Crystal  Symmetry  Functional  Strongest infrared line's intensity [km/mol]
ZrIrTe  P2_1/c  ML-r2SCAN  286
NbZrLaO6  C2  ML-r2SCAN  1754
RbH2PO4  P21  ML-r2SCAN  3491
RbAlF4  Cmcm  ML-r2SCAN  390
KAuCO3  I222  ML-r2SCAN  1915
SnAu2CdS4  P-1  ML-r2SCAN+rVV10 and r2SCAN  377
MnNpAs2O8  C2/c  ML-r2SCAN and HSE06  1736
thallium(I) tetrafluoroborate  Pnma  ML-r2SCAN  851